Estimates, from a fitted model

# ML-estimated electronic dielectric constant; ML-estimated bandgap [eV]; ML-estimated modulus of rigidity [GPa]; ML-estimated melting temperature [K]; ML-estimated atomic volume [Å^3]
Eu2TiO4 is 5.8, 1.49, 72, 2078, 13.59
DyMnSbO is 9.4, 0.69, 34.2, 1669, 19.54
O0.1C0.9 is 4.85, 2.13, 58, 1500, 9.64
CdSb2Se4 is 12.0, 1.14, 13.3, 853, 26.9
CeCu4P12 is 16.6, 0.64, 57, 1215, 16.90
Pnma SiNbHO5 is 3.65, 4.18, 52, 1299, 11.75
In0.04Al0.224Cr0.68Ga0.056N is 9.1, 1.68, 133, 2072, 9.53
As0.76P0.24 is 13.9, 0.29, 24.2, 823, 21.5
SnP2Se6 is 8.6, 1.64, 11.9, 805, 26.0
NaTaPtO5 is 4.78, 2.21, 49.9, 1529, 12.49
CdSb2S4 is 8.7, 1.79, 13.8, 852, 24.4
CdI is 5.9, 2.48, 8.7, 691, 33.8
LiSbCO5 is 3.04, 4.74, 46.0, 1207, 10.76
Ho3Mg3N5 is 6.0, 2.52, 93, 2090, 13.65
SrHN is 4.01, 2.69, 27.2, 1041, 14.52
P-1 Cs4Fe2Se5 is 4.43, 1.21, 7.4, 1029, 35.6